Estimates, from a fitted model

For each compound: ML-estimated band gap energy [electron volts]; ML-estimated rigidity modulus [GPa]; ML-estimated volume modulus [GPa]; ML-estimated Debye temperature [K]
Sr₃CoTa₂O₉ | 2.92 76 160 424
In₀.₈₇Mn₀.₁₃N | 1.27 63 150 378
Ho3TbS6 (Cmc21) | 2.28 37 80 281
NaInP₂Se₆ | 2.05 13 26 174
Ga₂O₂.₉₅Se₀.₀₅ | 4.70 80 190 550
CuAs₅S₈ | 1.56 14 25 227
Si₀.₉₅Se₀.₀₅ | 1.12 52 80 542
InCd₄Sb₁.₆₂Br₄.₃₈ | 2.19 11 25 147
GdAg₃S₃ | 1.76 20 61 198
cubic Pd₀.₁₃Mg₀.₈₇Ga₂O₄ (Fd3̄m, cubic) | 3.22 80 180 602
Na₄GeSe₄ | 2.47 10 23 203
GdAu0.02Ag0.98Te2 | 1.11 21 44 178
ScGeBi₃S₇ | 1.28 23 47 224
CrFe(LaO₃)₂ | 1.77 80 170 474
Al0.45Ga0.55As0.56P0.44 | 2.14 47 79 392
GaSb₀.₉₈N₀.₀₂ | 0.57 34 57 269
NaFe₁.₈V₀.₂PO₁₂S₂ | 2.49 37 58 471
Zr₀.₉₅Hf₀.₀₅S₂ | 1.79 26 38 271
KCa2Zn2Sb5O6 | 1.51 22 48 245
cubic Y₂W₂O₇ (Fd3̄m, cubic) | 0.42 80 190 455
BaLa0.8Ce0.2AgSe2S | 2.06 26 49 222
RbGd₂AgS₄ | 2.33 26 53 237
NaCl₂ | 3.81 6.3 15 210
Ca₅Se₄O | 3.88 34 57 312
Ga5Ge(SnTe3)4 | 0.66 16 31 181
orthorhombic AgAlSi₂S₂Se₄ (Fdd2, orthorhombic) | 2.94 16 31 216
tetragonal double perovskite Sr₂GaSbO₆ | 4.07 80 170 495
Tl2Ge(PS3)2 (P-3) | 2.20 11 22 176
Eu0.95Sr0.05OBr | 2.40 27 54 233
GaV₄S₆.₄O₁.₆ | 0.32 50 120 411
Ba2CdSb6O18 | 3.26 49 100 372
LaBSO₂ | 3.98 26 61 297